| Formula | Symmetry | Case | Functional | Remark | Result |
|---|---|---|---|---|---|
| Ca in Al at 500 K | - | - | ML-DFT (r2SCAN) | - | ΔG_seg at grain boundaries -1.11 eV |
| a-SiO2/a-HfO2 (oxide layer: 75% Ac + 25% Pr) | - | - | ML-DFT (r2SCAN) | a learned potential made the glass; this method failed a lab check; the HfO2 is largely crystalline | threshold voltage shift ΔV_th -0.604 V |
| CsCO3 | C2/c | - | ML-DFT (r2SCAN) | - | effective mass of a hole (m*_h) 20.4 m₀ |
| Mo2RbO6F (001) surface | C2 | - | ML-r²SCAN+rVV10 | - | ionization energy 7.41 eV |
| a-Ge14As20S66 (at.%) | - | - | ML-r²SCAN+D3 | a learned potential made the glass | estimated E_g (without band tails) 2.34 eV |
| Ba3Sb2 | R-3c | (11-20) surface, from the bulk band edges | ML-r²SCAN+rVV10 | - | ionization energy 2.90 eV |
| Fe2Se5 | P1 | neutral Se vacancy, Se-rich | ML-DFT (r2SCAN) | - | E_form 1.12 eV |
| a-Si0.6In0.4O1.8/Si heterojunction | - | - | ML-r²SCAN with hybrid band edges | a learned potential made the glass; this method failed a lab check | conduction band offset (Si0.6In0.4O1.8 relative to Si) 0.31 eV |